Rough figures, taken from calculations and perturbed at random

- C [Fd-3m], O on C's site next to O on C's site: approximate HSE E_bind for O(C) (q = 0) + O(C) (q = 0) -> (O(C)–O(C)) (q = 0) (energy released on pairing) 5.01 eV